Machine-learning estimates, not calculations

Formula	Theory	Remark	Work of separation [J/m²]
film of cubic SrHg(100) on tetragonal Hf5Te4(110)	surrogate r²SCAN+rVV10	-	1.12
film of orthorhombic HfSi(110) on polar orthorhombic ZrO2(100)	surrogate r²SCAN+rVV10	this method failed a lab check: work of separation	1.54
film of hexagonal NbSe2(0001) on hexagonal YCu5(10-10)	surrogate r²SCAN+rVV10	-	2.18
P42/mnm Ti2N(111) on Pnma PbCl2(100)	surrogate r²SCAN+rVV10	this method failed a lab check: work of separation	1.85
film of cubic LaS(100) on cubic GaAs(110)	surrogate r²SCAN+rVV10	this method failed a lab check: work of separation	1.15
film of hexagonal PtSn(10-11) on matlockite-type NdOCl(001)	surrogate r²SCAN+rVV10	this method failed a lab check: work of separation	0.47
Pm-3m TmIn3(110) on P3121 IrGe4(10-11)	surrogate r²SCAN+rVV10	-	1.88
film of hexagonal Mn5Ge3(10-10) on SiC(110) (F-43m)	surrogate r²SCAN+rVV10	this method failed a lab check: work of separation	2.46
film of CsCl-type ErMg(100) on tetragonal KGa3(112)	surrogate r²SCAN+rVV10	this method failed a lab check: work of separation	2.15
film of cubic CoGa(111) on monoclinic NbSe3(001)	surrogate r²SCAN+rVV10	-	1.9
CuPd(110)/fluorite-type CoSi2(111)	surrogate r²SCAN+rVV10	this method has passed no lab check, and failed one on pairs that react	3.69
film of cubic CoSi(100) on tetragonal MnF2(100)	surrogate r²SCAN+rVV10	this method failed a lab check: work of separation	0.67